At the ML-DFT-r2SCAN level, the (311) surface of LiPdBi in F-43m shows a surface energy of 0.72 J/m².

At the ML-DFT-r2SCAN level, the (12-31) surface of TiIn2 in P-3m1 shows a surface energy of 0.85 J/m².

According to ML-r2SCAN+rVV10, the (10-11) face of GdRbS$_{2}$ in P6$_{3}$/mmc has a surface energy of 0.69 J/m².

At the ML-DFT-r2SCAN level, the (11-23) face of Co$_{4}$Nb$_{2}$RhSn in R3m shows a surface energy of 2.27 J/m².

According to ML-DFT-r2SCAN, the (01-1) surface of LiGdMg6Ga8Al8O32 in P1 has a surface energy of 1.56 J/m².

According to ML-r2SCAN+rVV10, the (31-2) face of CoSn$_{2}$Y$_{8}$ in C2/m has a surface energy of 1.13 J/m².

According to ML-DFT-r2SCAN, the (21-30) face of Cu$_{2}$Fe in P6$_{3}$/mmc has a surface energy of 1.86 J/m².

At the ML-r2SCAN+rVV10 level, the (111) face of Ni$_{2}$Ta in Cmcm shows a surface energy of 2.90 J/m².

According to ML-DFT-r2SCAN, the (112) face of Ge$_{4}$Hf$_{2}$La$_{3}$N$_{11}$ in P4bm has a surface energy of 1.60 J/m².

At the ML-r2SCAN+rVV10 level, the (103) face of Cs$_{2}$NaSe$_{4}$Ta in Fddd shows a surface energy of 0.22 J/m².

At the ML-DFT-PBEsol level, the (116) face of AlLa$_{3}$Si$_{5}$ in I4$_{1}$md shows a surface energy of 0.90 J/m².

According to ML-DFT-r2SCAN, the (21-30) LuGa3Cu2P2Au4 surface in P63/mmc, hexagonal has a surface energy of 0.89 J/m².

According to ML-DFT-r2SCAN, the (100) face of Ga$_{26}$N$_{27}$Zn in F-43m has a surface energy of 2.16 J/m².

According to ML-DFT-r2SCAN, the (11-21) face of Al$_{6}$La$_{2}$Sr in P6/mmm has a surface energy of 1.02 J/m².

According to ML-DFT-r2SCAN, the (210) surface of Sc6Rh8Ir8Ge7 in Fm-3m has a surface energy of 1.92 J/m².

At the ML-DFT-r2SCAN level, the (10-13) surface of Sc2AlF9 in P-3m1 shows a surface energy of 0.87 J/m².

According to ML-DFT-r2SCAN, the (1-10) face of BrClCrHo$_{2}$MoO$_{8}$ in P-1 has a surface energy of 0.40 J/m².

At the ML-DFT-r2SCAN level, the (102) face of BBaRh$_{4}$ in Pnma shows a surface energy of 1.35 J/m².

At the ML-DFT-r2SCAN level, the (0001) face of Ag$_{9}$Ca$_{2}$La in R-3m shows a surface energy of 0.84 J/m².

According to ML-DFT-r2SCAN, the (100) face of B$_{4}$FeMg in Pbam has a surface energy of 2.57 J/m².

According to ML-DFT-r2SCAN, the (30-1) face of Be$_{11}$S$_{12}$Zn$_{2}$ in C2 has a surface energy of 0.65 J/m².

According to ML-DFT-r2SCAN, the (001) surface of LaAl2Ag in Pmma has a surface energy of 0.92 J/m².

At the ML-DFT-r2SCAN level, the (001) face of Ga$_{2}$O$_{14}$SrV$_{4}$ in P-1 shows a surface energy of 0.60 J/m².

According to ML-r2SCAN+rVV10, the (101) face of HoSbY in I4/mmm has a surface energy of 1.32 J/m².